Neural-network predictions for materials that may not exist (not calculations):

At the ML-r²SCAN level, Li3PO4 in C2/c (remark: without LO-TO splitting) shows a highest phonon wavenumber at q = 0 (without LO–TO splitting) of 1081 cm⁻¹.
At the ML-r2SCAN+rVV10 level, a Re (0001) coating on Sr-terminated SrVO3 (001) (remark: this method failed a lab check) shows an interfacial cleavage energy of 1.13 J m⁻².